Predictions of a model fitted to DFT for known or invented materials (not first-principles results).

formula; symmetry; system; functional; defect formation enthalpy ΔHf [eV]
VRu3Ba12O28; P1; Vac_Ba^{×}, Ba-rich; ML-DFT (r2SCAN); 7.05
ZrN; Fm-3m; V_Zr^{×}, Zr-rich; ML-DFT (r2SCAN); 2.68
ZrHgF6; Fm-3m; V_Zr^{×}, Zr-rich; ML-r2SCAN+rVV10; 16.49
LaAs; P212121; V_As^{×}, As-rich; ML-DFT (r2SCAN); 3.31